Properties predicted by machine learning for possibly hypothetical materials (not simulated directly).

Task: estimate the ML-r²SCAN with HSE06 band edges result for Li on Mg's site in Mg2SnGeN4 (space group Pmn21) (remark: further charges may be stable).
Answer: transition level above valence band (0/-1) 1.03 eV

Q: What does ML-r²SCAN+rVV10 with HSE06 band edges give for Se(Cd) in tetragonal CdMg3Se4 (space group #115) (remark: further charges may be stable)?
A: The transition level above valence band (0/-1) is 2.13 eV.

Task: estimate the ML-r²SCAN with HSE06 band edges result for Li(Ca) in monoclinic K2Ca6Si4O15 (space group #13) (remark: further charges may be stable).
Answer: transition level above valence band (0/-1) 1.46 eV

Task: estimate the ML-r²SCAN with HSE06 band edges result for V(P) in monoclinic Ag24As7PS32 (space group #8) (remark: further charges may be stable).
Answer: transition level above valence band (0/-1) 0.96 eV

Task: estimate the ML-r²SCAN with HSE06 band edges result for Si on V's site in Ca2V2O7 (space group C2/m) (remark: further charges may be stable).
Answer: transition level above valence band (0/-1) 1.59 eV

Q: What does ML-r²SCAN with HSE06 band edges give for Sn(Se) in monoclinic RuPSe (space group #14) (remark: further charges may be stable)?
A: The transition level above valence band (0/-1) is 0.32 eV.

Task: estimate the ML-HSE06 hybrid DFT result for N(Se) in orthorhombic Rb2Pd3Se4 (space group #70) (remark: further charges may be stable).
Answer: transition level above valence band (0/-1) 1.06 eV

Task: estimate the ML-DD-RSH-CAM result for Li on Hg's site in HgCd2O3 (space group R-3m) (remark: further charges may be stable).
Answer: transition level above valence band (0/-1) 1.03 eV

Q: What does ML-r²SCAN+rVV10 with HSE06 band edges give for N on Se's site in YPSe3S (space group P-1) (remark: further charges may be stable)?
A: The transition level above valence band (0/-1) is 0.75 eV.

Q: What does ML-DD-RSH-CAM give for Ru(O) in triclinic BiCuW2O8 (space group #2) (remark: further charges may be stable)?
A: The transition level above valence band (0/-1) is 1.79 eV.

Task: estimate the ML-HSE06 hybrid DFT result for P(i) in monoclinic Rb3BP2 (space group #14) (remark: further charges may be stable).
Answer: transition level above valence band (0/-1) 1.24 eV

Task: estimate the ML-r²SCAN with HSE06 band edges result for Li(Ca) in trigonal SrCa2O3 (space group #164) (remark: further charges may be stable).
Answer: transition level above valence band (0/-1) 0.99 eV

Q: What does ML-r²SCAN with HSE06 band edges give for Al on Ge's site in NaCuGeTe3 (space group Pnma) (remark: further charges may be stable)?
A: The transition level above valence band (0/-1) is 0.10 eV.

Task: estimate the ML-DD-RSH-CAM result for F(Se) in hexagonal La3CuGeSe7 (space group #173) (remark: further charges may be stable).
Answer: transition level above valence band (0/-1) 1.53 eV

Task: estimate the ML-HSE06 hybrid DFT result for P(S) in monoclinic Mg2ZnS3 (space group #9) (remark: further charges may be stable).
Answer: transition level above valence band (0/-1) 1.66 eV

Q: What does ML-r²SCAN+rVV10 with HSE06 band edges give for N(Te) in orthorhombic Na2Te3 (space group #62) (remark: further charges may be stable)?
A: The transition level above valence band (0/-1) is 0.55 eV.

Q: What does ML-HSE06 hybrid DFT give for Lu(Cd) in orthorhombic CdGeAsP (space group #24) (remark: further charges may be stable)?
A: The transition level above valence band (0/-1) is 1.27 eV.

Q: What does ML-HSE06 hybrid DFT give for C(N) in monoclinic KSr(NH)(NH2) (space group #11) (remark: further charges may be stable)?
A: The transition level above valence band (0/-1) is 1.70 eV.

Q: What does ML-r²SCAN with HSE06 band edges give for Ca(Nb) in monoclinic CuNbO3 (space group #12) (remark: further charges may be stable)?
A: The transition level above valence band (0/-1) is 0.52 eV.

Task: estimate the ML-r²SCAN with HSE06 band edges result for N(O) in barium tetragermanate-type BaSi4O9 (space group #150) (remark: further charges may be stable).
Answer: transition level above valence band (0/-1) 2.49 eV

Q: What does ML-DD-RSH-CAM give for Nb(Mo) in monoclinic ZnMo2O7 (space group #4) (remark: further charges may be stable)?
A: The transition level above valence band (0/-1) is 3.57 eV.

Q: What does ML-r²SCAN+rVV10 with HSE06 band edges give for Rh(In) in cubic In7AlAs8 (space group #216) (remark: further charges may be stable)?
A: The transition level above valence band (0/-1) is 0.59 eV.

Q: What does ML-HSE06 hybrid DFT give for C on N's site in Na3BN2 (space group P21/c) (remark: further charges may be stable)?
A: The transition level above valence band (0/-1) is 1.84 eV.

Q: What does ML-r²SCAN+rVV10 with HSE06 band edges give for As(Te) in rhombohedral InTe (space group #166) (remark: further charges may be stable)?
A: The transition level above valence band (0/-1) is 0.01 eV.